These calculated values have been blurred a little, so none is exact.

Using approximate r2SCAN with HSE06 band edges, we find that the electron barrier for V<sub>3</sub>B<sub>2</sub> on a Ge(111) substrate (remark: this method failed its lab check) is about 0.86 eV.
For substitutional carbon on the aluminum site neighboring substitutional germanium on the aluminum site in corundum (Al<sub>2</sub>O<sub>3</sub>) (remark: C_Al–Ge_Al(-3) has rearranged away from the named sites; the host may rearrange around C_Al–Ge_Al(-3); C_Al–Ge_Al(-4) can rearrange into a lower defect; C_Al–Ge_Al(-4) has rearranged away from the named sites; the host may rearrange around C_Al–Ge_Al(-4); C_Al–Ge_Al(-4) may not be converged), the transition level above valence band (-3/-4) expected from approximate HSE06 is 6.5 eV.
The approximate r2SCAN functional places the energy relative to the main interface site (in place of Ga, in the first atomic layer of GaN) for Sn incorporated on Al or Ga sites at the AlN/GaN(0001) heterojunction interface (2.85×10¹⁴ cm⁻²) at 0.2 eV.
Modelling a Σ11(113) Co grain boundary with C segregated to interstitial site 1 with approximate LDA (VASP, mesh ang: 32), one finds that the segregation energy per defect is 0.2 eV.
The approximate HSE06 functional places the metastable transition level above valence band (+2/+1) for substitutional carbon on the oxygen site neighboring substitutional yttrium on the zirconium site in monoclinic ZrO<sub>2</sub> (P2<sub>1</sub>/c) at 3.34 eV.
The entry for As_Si at the a-Ti<sub>0.50</sub>(Si,Ge)0.50/Si<sub>0.5</sub>Ge<sub>0.5</sub> contact (sample 12, plane 3, site 2, neighbours: 2 Ge, 2 Si) records the approximate HSE06+SOC segregation energy from the bulk as about -0.88 eV.
Question: For Ba<sub>3</sub>As<sub>14</sub>(010) [P2<sub>1</sub>/c] grown on CaO<sub>2</sub>(001) [I4/mmm], what is the valence offset (film less substrate) in approximate r2SCAN+rVV10 with HSE06 band edges? Answer: 3.21 eV.
The approximate r2SCAN number for the segregation energy (from the interior of Si0.5Ge0.5) of Si<sub>0.5</sub>Ge<sub>0.5</sub> on (001) Si with Tl substitution for either Ge or Si at the interface (1.69×10¹⁴ cm⁻²) (remark: the alloy is an ordered stand-in) is about 0.03 eV.
Note on substitutional scandium on the hafnium site neighboring substitutional yttrium on the hafnium site in ZrHfO<sub>4</sub> (Pc, ordered alloy structure): metastable transition level below conduction band (0/-1) with approximate HSE06 is about 4.15 eV.
For C incorporated on As or P sites at the In<sub>0.5</sub>Ga<sub>0.5</sub>As/InP(001) heterojunction interface (1.43×10¹⁴ cm⁻²), the segregation energy (from the interior of In0.5Ga0.5As) expected from approximate r2SCAN is about 0.0 eV.
According to approximate r2SCAN, the solute-vacancy binding energy (positive if they attract) for Co migration by the vacancy mechanism in W (Im-3m, bcc, on W's site, paired with a vacancy of W) equals about 0.17 eV.
Our approximate HSE06 estimate of the shift of the band offsets (Al0.5Ga0.5As less GaAs) for Fe incorporated on Al or Ga sites at the Al<sub>0.5</sub>Ga<sub>0.5</sub>As/GaAs(001) heterojunction interface (1.56×10¹⁴ cm⁻²) is about 0.01 eV.
For Se_Ge or Se_Si at the Si<sub>0.5</sub>Ge<sub>0.5</sub>/Ge(001) heterointerface (1.55×10¹⁴ cm⁻²) (remark: the alloy is an ordered stand-in), the approximate r2SCAN segregation energy (from the interior of Si0.5Ge0.5) is about 0.0 eV.
